Estimates, from a fitted model

For each compound: ML-estimated energy gap [electron-volts]; ML-estimated enthalpy of formation from the elements [eV/atom]; ML-estimated highest optical mode frequency [cm^-1]; ML-estimated mean atomic volume [Å³]
Hg0.56Ni0.44PSe3 is 1.25 -0.25 480 24
Ba3ClNdO4 is 4.45 -3.17 540 21
AgAlGeTe3.92S0.08 is 0.94 -0.29 330 30
BaSn1.05Si5.95P10 is 1.33 -0.36 550 21
CsYCdSe2.95S0.05 is 2.53 -1.57 240 31
Cd0.2Ga0.8Sb0.7Te0.3 is 0.83 -0.28 230 29
Ta0.3Nb1.7Co4O9 is 2.34 -2.05 800 10.9
Li2CrSe4 is 0.93 -0.79 420 23
orthorhombic La0.98Fe0.7Co0.3O3 (No. 62) is 1.59 -2.79 670 12.0
Nb3N5 (Imm2) is 1.35 -0.97 800 10.7
GaAs0.99N0.01 is 1.31 -0.40 320 22
CaGa4S7 is 3.50 -1.20 420 22
orthorhombic Ca3Si0.26Ge0.74O (No. 62) is 0.84 -1.70 400 21
Sr2Si3PbSn0.03O8.97 is 4.57 -2.98 1100 14.1
AgS6Sb2Y is 1.47 -0.74 350 23
ZnO0.95Te0.05 is 2.82 -1.75 550 12.6